Machine-learning estimates, not calculations

| Crystal | Method | Remark | Work of separation per unit area [J m-2] |
|---|---|---|---|
| CaTiO3(001) with a TiB2(0001) overlayer | surrogate r²SCAN+rVV10 | this method failed a lab check: work of separation | 2.92 |
| Pm-3m LaPd3(111) on Pnma Pt2Ge3(100) | surrogate r²SCAN+rVV10 | - | 2.63 |
| AlP(100) with a TiAl(110) overlayer | surrogate r²SCAN+rVV10 | this method failed a lab check: work of separation | 2.4 |
| P4/nmm TmOI(001) on Pca21 CoAsS(010) | surrogate r²SCAN+rVV10 | - | 0.53 |
| SrF2(111) with a HfS3(001) overlayer | surrogate r²SCAN+rVV10 | - | 0.29 |
| LaAsTe(100) with a Ru(10-10) overlayer | surrogate r²SCAN+rVV10 | this method failed a lab check: work of separation | 2.41 |
| cubic ZnS(111)B with a Co2FeAl(111) overlayer | surrogate r²SCAN+rVV10 | this method failed a lab check: work of separation | 2.1 |
| Fm-3m Pt(110) on R-3m As(0001) | surrogate r²SCAN+rVV10 | - | 2.31 |